Estimates only: a machine-learned model predicted what each named method would give, and no value below is a calculation or measurement. Some random noise has been added.

As for a complex of Mn at an interstitial site and the Ti-on-Sn substitution at nearest-neighbour separation in litharge-type SnO, the neutral-pair binding energy (positive when the pair is more stable than its separate neutral parts) with surrogate HSE06 comes out at 0.8 eV.
We report the surrogate HSE06 pair dissociation energy (energy needed to split the neutral pair into isolated neutral defects) for the first-neighbour pair formed by the Zr_i defect and Pd at a site normally held by Ti in SrTiO3 as 6.95 eV.
Applied to W at a site normally held by Y directly beside the La_Y substitutional defect in bixbyite Y2O3, surrogate HSE06 gives the neutral-state binding energy as 0.5 eV.
The predicted neutral-pair binding energy (positive when the pair is more stable than its separate neutral parts) for Pt occupying one W site immediately neighbouring the As-on-Se substitution in monolayer WSe2, using surrogate HSE06, is 1.09 eV.
System: Sn occupying one Ga site immediately neighbouring the Te-on-As substitution in zinc-blende GaAs; functional: surrogate HSE06; neutral-pair binding energy (positive when the pair is more stable than its separate neutral parts): 0.59 eV.
In this work, the complex binding energy (sum of the two neutral formation energies minus that of the neutral pair) for Ru substituting for La directly beside the Ti interstitial in La2O3 (P-3m1) at the surrogate HSE06 level is 5.02 eV.
